Surrogate-model predictions

At the surrogate HSE06 level, S at an O site beside a Fe_Hf substitution in monoclinic HfO2 (remark: shallow levels aren't counted) shows a transition level above valence band (+4/+3) of 1.16 eV.
At the ML-estimated r2SCAN level, W hopping via vacancies in SiC (space group F-43m) (3C, on Si's site, paired with a vacancy of Si, charge +2) shows an activation energy for migration of 5.79 eV.
According to ML-predicted HSE06, a chlorine atom occupying an oxygen site paired with an extra, interstitial beryllium atom in m-ZrO2 has an energy lowering upon pairing, Cl_O(-1) + Be_i(-1) → Cl_O–Be_i(-2) of 0.55 eV.
At the surrogate HSE06 level, a Mo_Al substitution beside substitutional arsenic on the aluminum sublattice in θ-Al2O3 shows a binding energy for As_Al(-2) + Mo_Al(-1) → As_Al–Mo_Al(-3) of 0.09 eV.
According to estimated HSE06, vanadium in an interstitial position next to a substitutional lithium impurity at the gallium site in GaN has a binding energy Eb ((Li_Ga–vanadiumᵢ)⁰ formed from Li_Ga⁻² + vanadiumᵢ⁺², isolated defects minus complex) of 3.19 eV.